# Output of a DFT surrogate for known or invented materials

When Rb3Mn2ReF18 (R-3) is calculated with ML-r2SCAN shifted to the HSE06 gap, the long-wavelength birefringence is 0.0139.

When MgZnSi3O8 (P1) (at 300 K) is calculated with ML-r2SCAN meta-GGA, the lattice thermal diffusivity is 1.90 mm²/s.